# Output of a DFT surrogate for real and hypothetical materials

When the calcium gallium germanide Ca2Ga7Ge (space group P4mm, #99) is calculated with ML-DFT-r2SCAN, the enthalpy of formation is -0.37 eV atom⁻¹.

We ran ML-r2SCAN+rVV10 on CuSbTeSe (space group P3m1) and found that its hole effective mass m_h* is 0.60 m_0.